Estimates, from a fitted model

# ML-estimated Debye θ [K]; ML-estimated formation enthalpy [eV/at.]
Ho1 Rb1 Sb2 | 170 -0.84
Cu2 Ni1 O2 P2 Sr2 | 294 -1.43
La1 Ni9 Pt4 | 329 -0.25
hexagonal Ge1 Nd1 Zn1 (P6_3/mmc, No. 194) | 322 -0.75
Te0.85Se0.15 | 151 -0.04
Hf0.1Nb0.9 | 243 -0.04
C18H4Sr12In | 311 -0.27
LaSnCu4 | 282 -0.31
Nb1 O4 W1 | 504 -2.43
C1 Sn1 Ta2 | 297 -0.45
As6 Cs4 S3 | 129 -0.71
Ge1 La1 Rh1 | 231 -0.95
Hf0.98Zr0.02N0.97O0.01 | 431 -1.94
C6 O1 | 675 -0.14
Zr1.68Cr1.32 | 293 -0.06
Ca2ZnSb2 | 255 -0.86
Ba0.8Sr0.2Pb3 | 130 -0.46
As4 Cs3 Eu2 Ni4 Sb1 | 172 -0.70
silver hydride | 233 0.19
Ce1 Hg1 Sb4 | 181 -0.47
cubic Se12 Tl5 Y3 (Ia-3d, No. 230) | 164 -0.93
MnNb0.99Ta0.01O4 | 499 -2.57
Ce1 Sb12 V4 | 261 -0.31
Co2Fe0.44Cr0.56Si | 495 -0.39